Pb₃SnCs₄S₆ (space group I2₁3), neutral S vacancy defect (Vac_S), μ_S at the S-rich limit by ML-r²SCAN+rVV10 → formation energy 2.30 eV
Li₈Fe (space group I4/mmm), neutral Fe vacancy defect (Vac_Fe), μ_Fe at the Fe-rich limit by ML-r2SCAN → formation energy 0.27 eV
PtW₃N (space group Pm3̄m), neutral W vacancy defect (Vac_W), μ_W at the W-rich limit by ML-r2SCAN → formation energy 0.42 eV
bismuth cobaltate (space group R3c), neutral Co vacancy defect (Vac_Co), μ_Co at the Co-rich limit by ML-r2SCAN → formation energy 4.34 eV
CaLaCuSe2S (space group Cmcm), neutral S vacancy, S-rich by ML-r²SCAN+rVV10 → formation energy 4.35 eV
Ti3Cu2P3Pd (space group P-6m2), neutral Ti vacancy, Ti-rich by ML-r2SCAN → formation energy 2.07 eV
TiYGe (space group P4/nmm), neutral Y vacancy defect (Vac_Y), μ_Y at the Y-rich limit by ML-r2SCAN → formation energy 3.44 eV
Y2O2Se (space group I4/mmm), neutral Y vacancy, Y-rich by ML-r²SCAN+rVV10 → formation energy 10.91 eV
Nb₄Tl₃O₁₂ (space group R3̄m), neutral Tl vacancy defect (Vac_Tl), μ_Tl at the Tl-rich limit by ML-r2SCAN → formation energy 1.27 eV
Al₆Co₁₂Y (space group R3̄m), neutral Co vacancy defect (Vac_Co), μ_Co at the Co-rich limit by ML-r2SCAN → formation energy 1.04 eV
TiHf₂C₃ (space group P3̄m1), neutral C vacancy defect (Vac_C), μ_C at the C-rich limit by ML-r2SCAN → formation energy 0.84 eV
PdYBaSe₃ (space group P2₁/m), neutral Se vacancy defect (Vac_Se), μ_Se at the Se-rich limit by ML-r2SCAN → formation energy 2.00 eV
MgCu₂SiTeS₃ (space group Cm), neutral Cu vacancy defect (Vac_Cu), μ_Cu at the Cu-rich limit by ML-r2SCAN → formation energy 0.37 eV
V₇Al₄Ti₇Ge₃B₇ (space group P1), neutral vanadium vacancy defect (Va_V), μ_V at the V-rich limit by ML-r2SCAN → formation energy 3.09 eV
CuYO₃ (space group Pbcm), neutral Y vacancy defect (Vac_Y), μ_Y at the Y-rich limit by ML-r2SCAN → formation energy 14.14 eV
Mo₃GaN₅ (space group Cm), neutral Mo vacancy defect (Vac_Mo), μ_Mo at the Mo-rich limit by ML-r2SCAN → formation energy 3.85 eV
Rh₁₆Pd₇Hf₆ (space group Fm3̄m), neutral Hf vacancy defect (Vac_Hf), μ_Hf at the Hf-rich limit by ML-r2SCAN → formation energy 4.86 eV
CdCuAgSiS₄ (space group I4̄), neutral S vacancy defect (Vac_S), μ_S at the S-rich limit by ML-r2SCAN → formation energy 2.62 eV
C₇H₁₂Cl₃NO₄ (space group P1̄), neutral O vacancy defect (Vac_O), μ_O at the O-rich limit by ML-r2SCAN → formation energy 2.23 eV
calcium orthosilicate (space group I4̄2d), neutral Si vacancy defect (Vac_Si), μ_Si at the Si-rich limit by ML-r2SCAN → formation energy 13.73 eV
SnAgBa₃Se (space group P4/m), neutral Se vacancy defect (Vac_Se), μ_Se at the Se-rich limit by ML-r²SCAN+rVV10 → formation energy 4.93 eV
CaNbS3 (space group Pnma), neutral Ca vacancy, Ca-rich by ML-r2SCAN → formation energy 4.85 eV
InY₄S₂ (space group Cmcm), neutral In vacancy defect (Vac_In), μ_In at the In-rich limit by ML-r²SCAN+rVV10 → formation energy 2.63 eV
VCa₂O₃ (space group P3̄m1), neutral O vacancy defect (Va_O), μ_O at the O-rich limit by ML-r²SCAN+U → formation energy 6.79 eV
Pt₁₂Nb₆TiTa₃Th (space group R3m), neutral Nb vacancy defect (Vac_Nb), μ_Nb at the Nb-rich limit by ML-r2SCAN → formation energy 2.04 eV
Ta₉Co₂O₆ (space group P6̄2m), neutral Co vacancy defect (Vac_Co), μ_Co at the Co-rich limit by ML-r2SCAN → formation energy 1.87 eV
Mg₃CaGe₂ (space group C2/m), neutral Mg vacancy defect (Vac_Mg), μ_Mg at the Mg-rich limit by ML-r2SCAN → formation energy 0.95 eV
BiCu₂SiS₄ (space group I4̄), neutral Bi vacancy defect (Vac_Bi), μ_Bi at the Bi-rich limit by ML-r2SCAN → formation energy -0.09 eV
In₂Zr (space group I4/mcm), neutral In vacancy defect (Vac_In), μ_In at the In-rich limit by ML-r2SCAN → formation energy 1.54 eV
PdNi₇S₁₆ (space group Pba2), neutral Ni vacancy defect (Vac_Ni), μ_Ni at the Ni-rich limit by ML-r2SCAN → formation energy 1.19 eV
BV₃O₉ (space group C2/c), neutral vanadium vacancy defect (Va_V), μ_V at the V-rich limit by ML-r2SCAN → formation energy 11.03 eV
In₅IrMg (space group P4/mmm), neutral Mg vacancy defect (Vac_Mg), μ_Mg at the Mg-rich limit by ML-r2SCAN → formation energy 0.30 eV